Estimated by a model fitted to DFT

formula  symmetry  system  theory  remark  result
bixbyite Y<sub>2</sub>O<sub>3</sub>  -  arsenic-cobalt pair (As<sub>O</sub>–Co<sub>i</sub>)  ML-predicted DFT-HSE06  -  binding energy E<sub>b</sub> ((As<sub>O</sub>-Co<sub>i</sub>)<sup>-2</sup> formed from As<sub>O</sub><sup>-1</sup> + Co<sub>i</sub><sup>-1</sup>, positive if bound) 0.43 eV
zircon-type HfSiO<sub>4</sub>  I4<sub>1</sub>/amd  oxygen-vacancy-assisted migration of oxygen-site tellurium, charge state +2  surrogate DFT-r2SCAN  -  migration barrier 3.48 eV
ZrO2  P42/nmc  As migration by the vacancy mechanism, tetragonal, on O's site, paired with a vacancy of O, charge -1  ML-DFT-r2SCAN  -  migration barrier 3.1 eV
4H-SiC  P63mc  interstitial Li next to interstitial Na  ML-DFT-HSE06  -  binding energy E<sub>b</sub> (neutral defects, positive if bound) 1.15 eV
rock-salt ZrN  Fm-3m  nitrogen-vacancy-assisted migration of nitrogen-site barium  estimated DFT-r2SCAN  -  migration barrier 3.5 eV
2H-MoS2  P63/mmc  interstitial Li next to interstitial Na  ML-DFT-HSE06  -  binding energy E<sub>b</sub> (n-type limit, E<sub>F</sub> = E<sub>c</sub>, positive if bound) -0.35 eV
InGaZnO4  P2/m  Li on Zn's site next to Re on Ga's site, an ordered alloy  ML-DFT-HSE06  shallow levels aren't counted  ε(+1/+2) − E<sub>v</sub> 2.14 eV
HfO2  Pca21  interstitial C next to interstitial Cu  estimated DFT-HSE06  shallow levels aren't counted  ε(+5/+6) − E<sub>v</sub> 1.33 eV
hexagonal La<sub>2</sub>O<sub>3</sub>  -  molybdenum-iron pair (Mo<sub>La</sub>–Fe<sub>i</sub>)  estimated DFT-HSE06  shallow levels aren't counted  ε(+4/+5) − E<sub>v</sub> 1.97 eV
GaAs  -  copper-lithium pair (Cu<sub>i</sub>–Li<sub>i</sub>)  surrogate DFT-HSE06  shallow levels aren't counted  ε(0/+2) − E<sub>v</sub> 0.96 eV
LaAlO3  R-3c  Pt migration by the interstitial mechanism, rhombohedral, charge 0  ML-DFT-r2SCAN  -  migration barrier 1.61 eV
antiferrodistortive SrTiO<sub>3</sub>  -  barium-silicon pair (Ba<sub>Ti</sub>–Si<sub>Ti</sub>)  ML-estimated DFT-HSE06  shallow levels aren't counted  ε(−2/0) − E<sub>v</sub> 1.48 eV